Surrogate-model predictions

At the estimated r2SCAN+rVV10 level, Ta5B6 (111) (Cmmm)/Al (100) (Fm-3m) shows a work of separation of 3.22 J/m^2.

According to estimated r2SCAN+rVV10, P-4m2 AlGaAs2(100) [zincblende (110)] on P-3m1 Ba3MgNb2O9(10-12) has a work of separation of 1.2 J/m^2.

According to estimated r2SCAN+rVV10, Co (0001) on a KTaO3 (110) substrate (remark: this method failed a lab check: a work of adhesion's change between two substrates) has a work of separation of 1.12 J/m^2.

At the estimated r2SCAN+rVV10 level, HfSi (210) (Pnma)/HfO2 (001) (Pbca) (remark: this method failed a lab check: work of separation) shows a work of separation of 2.08 J/m^2.

According to estimated r2SCAN+rVV10, Rh(001) on C(111) (diamond structure) (remark: this method failed its lab check) has a work of separation of 2.89 J/m^2.

At the estimated r2SCAN+rVV10 level, SnTe (111) (Fm-3m)/ZnTe (111)B (F-43m) shows a work of separation of 0.6 J/m^2.

At the estimated r2SCAN+rVV10 level, Nb (110) on a N-terminated Ta2N (11−21) substrate (remark: this method has passed no lab check, and failed one on pairs that react) shows a work of separation of 3.83 J/m^2.

At the estimated r2SCAN+rVV10 level, P21/m Pt6Si5(001) on Imma Zn2SnO4(101) [spinel (111)] (remark: this method failed a lab check: work of separation) shows a work of separation of 2.01 J/m^2.

According to estimated r2SCAN+rVV10, SrHg (110) (Pm-3m)/PtSn (10-10) (P63/mmc) has a work of separation of 1.94 J/m^2.

According to estimated r2SCAN+rVV10, P-6m2 WN(0001) on P213 RuGe(100) (remark: this method failed a lab check: work of separation) has a work of separation of 4.67 J/m^2.

According to estimated r2SCAN+rVV10, Ti (0001) (P63/mmc)/GaN (0001)B (P63mc) (remark: this method failed a lab check: work of separation) has a work of separation of 4.06 J/m^2.

According to estimated r2SCAN+rVV10, W5Si3 (101) (I4/mcm)/KAgO (101) (I4/mmm) (remark: this method failed a lab check: work of separation) has a work of separation of 1.89 J/m^2.